Properties predicted by machine learning for known or invented materials (not first-principles results).

[ML-DD-RSH-CAM] orthorhombic Ni5(BO3)3F (space group Pnma, orthorhombic), Cl(O) center (remark: further charges may be stable): (0/-1) defect level above the top of the valence band = 5.78 eV